Estimates for ideal, clean interfaces

1. bcc Li(110) grown on cubic TmAu(110): ML-estimated r²SCAN+rVV10 work of separation 1.64 J/m²
2. monoclinic ZrS3(001) grown on rhombohedral Sr2NI(0001): ML-estimated r²SCAN+rVV10 work of separation 0.15 J/m²
3. R-3c AlF3(0001) on P212121 BeO2H2(101): ML-estimated r²SCAN+rVV10 work of separation 1.16 J/m²
4. orthorhombic Sr2Sn(001) grown on tetragonal CdSiAs2(110): ML-estimated r²SCAN+rVV10 work of separation 1.13 J/m²
5. rhombohedral Ni3Se2(10-11) grown on α2-Ti3Al(0001): ML-estimated r²SCAN+rVV10 work of separation 3.01 J/m²
6. tetragonal MgF2(101) grown on hexagonal BeO(10-10): ML-estimated r²SCAN+rVV10 work of separation 1.5 J/m²
7. Pnma ZrPtGe(001) on I4/mmm MoSi2(110): ML-estimated r²SCAN+rVV10 work of separation 3.52 J/m²
8. Pnma Ru2Si(100) on P2/c LuTaO4(11-1): ML-estimated r²SCAN+rVV10 (remark: this method failed a lab check: work of separation) work of separation 1.43 J/m²
9. D022 NbGa3(101) grown on cubic Ni3Ge(100): ML-estimated r²SCAN+rVV10 work of separation 4.21 J/m²
10. L12 NbRh3(111) grown on cubic ZnS(110): ML-estimated r²SCAN+rVV10 (remark: this method failed a lab check: work of separation) work of separation 1.89 J/m²
11. Ir(001) on Al-ended Nb2AlC(0001) (211 MAX structure): ML-estimated r²SCAN+rVV10 (remark: this method has passed no lab check, and failed one on pairs that react) work of separation 5.93 J/m²
12. hexagonal Sc5Si3(10-10) grown on orthorhombic P(010): ML-estimated r²SCAN+rVV10 (remark: this method failed a lab check: work of separation) work of separation 2.1 J/m²
13. tetragonal Hf2Si(211) grown on 1T-PtTe2(0001): ML-estimated r²SCAN+rVV10 work of separation 1.66 J/m²
14. Ce(001) on top of tungsten carbide-type MoC(10−11): ML-estimated r²SCAN+rVV10 (remark: this method has passed no lab check, and failed one on pairs that react) work of separation 3.48 J/m²
15. P4/mmm TiAl(110) on C2/c Cu6Sn5(110): ML-estimated r²SCAN+rVV10 work of separation 2.68 J/m²
16. cubic Cu3Au(100) grown on marcasite-type NiSb2(010): ML-estimated r²SCAN+rVV10 work of separation 2.01 J/m²